ML estimates for possibly hypothetical materials:

[ML-r2SCAN+SOC] triclinic Ca₁₁Cd₁₁TcGe₉As₄₀ (space group P1): energy separation of the spin-split conduction bands = 0.1 meV